Approximate values from a learned model for real and hypothetical materials (not first-principles results):

Calculations on Zr3Tc2Zn [P-3m1] with ML-r²SCAN yield an interband ε2 (5 eV) of 12.